Task: estimate the ML-r²SCAN+rVV10 with HSE06 band edges result for a rhombohedral RbTmS$_{2}$ (10$\bar{1}$4)/rhombohedral lanthanum aluminate (11$\bar{2}$0) junction (remark: 4f levels left out).
Answer: E$_{v}$(RbTmS$_{2}$) - E$_{v}$(LaAlO$_{3}$) 2.11 eV

Task: estimate the ML-r²SCAN+rVV10 with HSE06 band edges result for a cubic iridium triphosphide (100)/tetragonal CZTSe (100) junction.
Answer: E$_{v}$(IrP$_{3}$) - E$_{v}$(Cu$_{2}$ZnSnSe$_{4}$) 0.99 eV

Task: estimate the ML-r²SCAN+rVV10 with HSE06 band edges result for P-3m1 La2O2S(0001) on P42/mnm ZnF2(110).
Answer: E$_{v}$(La$_{2}$O$_{2}$S) - E$_{v}$(ZnF$_{2}$) 3.23 eV

Task: estimate the ML-r²SCAN+rVV10 with HSE06 band edges result for a hexagonal tungsten disulfide (0001)/corundum-type Mg$_{4}$Nb$_{2}$O$_{9}$ (0001) junction.
Answer: E$_{v}$(WS$_{2}$) - E$_{v}$(Mg$_{4}$Nb$_{2}$O$_{9}$) 0.80 eV